Within ML-r2SCAN+U, orthorhombic LiCuMg5CoO8 (Immm) is found to have an estimated band gap of 1.12 eV. orthorhombic YNb3Fe6Pt8 (Pnnm) was studied in ML-DFT-r2SCAN, where its estimated band gap equals 0.00 eV.